These calculated values have been blurred a little, so none is exact.

The hole tunneling barrier that approximate r2SCAN with hybrid band edges assigns to the a-SiO<sub>2</sub>–InAlAs<sub>2</sub> interface (remark: a learned potential made the glass; this method failed its lab check) is 5.48 eV.
The predicted association energy for neutral pair from neutral constituents (isolated defects minus complex) for N on O's site next to Y on Ge's site in alpha-quartz GeO2 (P3121) (remark: N_O–Y_Ge can rearrange into a lower defect; Y_Ge can rearrange into a lower defect), using approximate DFT-HSE06, is 1.32 eV.
In approximate DFT-r2SCAN, the E(+/0) - E<sub>VBM</sub> associated with a Ga<sub>Zr</sub>-Ge<sub>Zr</sub> pair in monoclinic zirconium dioxide (P2<sub>1</sub>/c) (remark: the host may rearrange around Ga_Zr–Ge_Zr(+1)) is -0.51 eV.
Within the approximate r2SCAN (Ansatz, on a learned potential's structure, cutoff ev: 650, mesh ang: 32) approximation, the segregation energy per defect for the ruthenium (11-22) grain boundary containing interstitial carbon (site 1) and interstitial oxygen (site 3) takes the value about -0.18 eV.
With exchange and correlation described by approximate r2SCAN (VASP, relaxed), the segregation energy relative to the bulk for Al for Si in plane 2 (site 1, with 4 Si as neighbours) at a contact of amorphous Ti0.33Si0.67 on Si, sample 2 is about -0.08 eV.
[approximate DFT-r2SCAN] The upper bound to the energy barrier for 2D migration in the (2 0 -1) plane for migration of the chlorine interstitial in θ-aluminum oxide (C2/m, 1+ charge state) is 2.60 eV.
Approximate r2SCAN with HSE06 band edges puts the electron injection barrier for Nb3Rh on β-Ga2O3(001) (remark: this method failed its lab check) at -0.16 eV.
In approximate PBE0, the association energy for Y<sub>Ge</sub><sup>-</sup> + H<sub>i</sub><sup>+</sup> ⇌ (Y<sub>Ge</sub>-H<sub>i</sub>)<sup>0</sup> (isolated defects minus complex) associated with an Y<sub>Ge</sub>-H<sub>i</sub> pair in hexagonal germania (remark: Y_Ge can rearrange into a lower defect) is 1.33 eV.
For the ideal work of separation for Im-3m Ta(100) on P213 CoSi(100), the approximate r2SCAN+rVV10 value is about 4.24 J m⁻².
The entry for titanium nitride (001) on top of ζ-Fe2N-structured dimolybdenum carbide (101) records the approximate r2SCAN+rVV10 ideal work of separation as 3.21 J m⁻².
The approximate r2SCAN+rVV10 with HSE06 band edges number for the VBO (KLaTe<sub>2</sub> relative to MoTe<sub>2</sub>) of R-3m KLaTe2(0001) on P63/mmc MoTe2(0001) is about 0.83 eV.
Applied to the Al<sub>0.625</sub>Ga<sub>0.375</sub>As<sub>0.9375</sub>P<sub>0.0625</sub>/aluminum arsenide interface on a (001) AlAs substrate, approximate HSE06 with spin–orbit coupling gives the CBO (AlAs relative to Al<sub>0.625</sub>Ga<sub>0.375</sub>As<sub>0.9375</sub>P<sub>0.0625</sub>) as 0.0 eV.
For F-43m GaN(100) on Fm-3m BaTe(100), we find the approximate r2SCAN+rVV10 with HSE06 band edges CBO (GaN relative to BaTe) to be 0.16 eV.
The solute segregation energy at the strongest trapping site obtained with approximate DFT-r2SCAN for Cr in the Mo matrix (T = 550 K) is -0.58 eV.
The approximate DFT-HSE06 functional places the metastable E<sub>CBM</sub> - E(4+/3+) for Mg on In's site next to N on O's site in bixbyite In2O3 (Ia-3) (remark: the host may rearrange around Mg_In–N_O(+4)) at about 1.19 eV.
System: diffusion of the Si<sub>B</sub>-V<sub>B</sub> complex in zinc-blende boron arsenide (F-43m, 2- charge state); functional: approximate DFT-HSE06; highest saddle-point energy for solute jumps: 1.7 eV.
When a F<sub>O</sub>-N<sub>O</sub> pair in zircon (ZrSiO<sub>4</sub>) (remark: the host may rearrange around F_O–N_O(-2); the host may rearrange around F_O(-1)) is treated with approximate DFT-HSE06, the association energy for Fermi level at the host's own trapped electron's level (isolated defects minus complex) is -0.4 eV.
At the approximate DFT-HSE06 level, the migration barrier in all three dimensions for migration of the magnesium interstitial in zinc-blende gallium antimonide (F-43m, 2+ charge state) is about 0.26 eV.
